Q: What does ML-r2SCAN give for ZrV2Cd3NiO10 [No. 2]?
A: The bulk modulus B is 154 GPa.

Task: estimate the ML-r2SCAN result for ZnCoP2O7 [No. 1].
Answer: bulk modulus B 103 GPa

Task: estimate the ML-r2SCAN result for La3AlSi3Ni2Au2 [No. 129].
Answer: bulk modulus B 98 GPa

Q: What does ML-r2SCAN give for BaZn2GaAl [No. 107]?
A: The bulk modulus B is 53 GPa.